According to ML-r²SCAN with HSE06 band edges, tellurium-site phosphorus (PTe) in Zn$_2$TeS (Cm) (remark: further charges may be stable) has a transition level above valence band (0/-1) of 0.09 eV.
At the ML-DD-RSH-CAM level, oxygen-site sulfur (SO) in AuSeO$_3$ (P$\bar{1}$) (remark: further charges may be stable) shows a transition level above valence band (0/-1) of 2.67 eV.